Machine-learning estimates, not calculations

A pair made of a copper interstitial and a sodium interstitial in monoclinic HfO$_{2}$ was studied in ML-predicted hybrid DFT (HSE06), where its binding energy (positive if they attract) (Fermi level at the conduction band's bottom) equals 0.33 eV.